Estimated by a model fitted to DFT

Crystal, Method, Remark, Ideal work of separation [J/m^2]
TiO2(100) (rutile structure) with a Rh(111) overlayer, ML-predicted r2SCAN+rVV10, this method failed a lab check: a work of adhesion's change between two substrates, 1.14
NiGe(101)/CoSi(110), ML-predicted r2SCAN+rVV10, -, 3.04
BAs(111)B/YOF(0001), ML-predicted r2SCAN+rVV10, -, 0.71
Bi(01-12)/PtGe2(110), ML-predicted r2SCAN+rVV10, -, 0.78